Surrogate-model predictions

## BAs, +2 state of interstitial Ta, zinc-blende
surrogate r2SCAN results
migration enthalpy: 2.15 eV

## zinc-blende InP, interstitial K in charge state +1
ML-r2SCAN results
long-range migration barrier: 1.16 eV

## CaF2 in Fm-3m, Pt interstitial in charge state 0, fluorite-type
estimated HSE06 results
energy barrier for diffusion (excluding formation): 1.09 eV

## 3C-SiC in F4̄3m, No. 216, vanadium hopping between interstitial positions, 3+ charge state
ML-HSE06 hybrid DFT results
migration barrier: 2.84 eV

## θ-Al2O3, Mo atom at an interstitial site with charge +3
ML-estimated r2SCAN results
migration enthalpy: 1.6 eV

## TiO2 in I41/amd, beryllium hopping via vacancies, anatase, on Ti's site, paired with a vacancy of Ti, charge -6
ML-predicted r2SCAN results
migration energy: 1.91 eV

## Au, Sr_Au + V_Au complex, fcc
ML-predicted r2SCAN results
diffusion barrier: 1.4 eV

## GaAs in F-43m, fluorine migration by the interstitial mechanism, zinc-blende, charge +1
ML-r2SCAN results
migration barrier: 1.33 eV

## monoclinic ZrO2, As(O) diffusing via V(O) [+1]
surrogate r2SCAN results
energy barrier for diffusion (excluding formation): 2.71 eV

## CdTe in F-43m, Br migration by the vacancy mechanism, zinc-blende, on Te's site, paired with a vacancy of Te, charge -1
estimated r2SCAN results
diffusion barrier: 1.76 eV

## Ga2O3 in C2/m, Mo(i)(+1), β-phase
ML-estimated HSE06 results
migration barrier: 0.73 eV

## ZnTe in F-43m, In migration by the interstitial mechanism, zinc-blende, charge +1
ML-r2SCAN results
migration barrier: 0.95 eV

## CoSi2, Pt_Si bound to a nearest-neighbour Si vacancy, fluorite-type
estimated r2SCAN results
migration enthalpy: 2 eV

## InGaAs2 in P-4m2, migration of interstitial palladium, ordered zinc-blende, charge +2
ML-HSE06 results
energy barrier for diffusion (excluding formation): 0.53 eV

## LiTaO3 in R3c, Y migration by the interstitial mechanism, rhombohedral, charge +3
ML-predicted r2SCAN results
migration barrier: 2.91 eV

## Co in P63/mmc, F migration by the vacancy mechanism, hcp, on Co's site, paired with a vacancy of Co
ML-estimated r2SCAN results
energy barrier for diffusion (excluding formation): 0.75 eV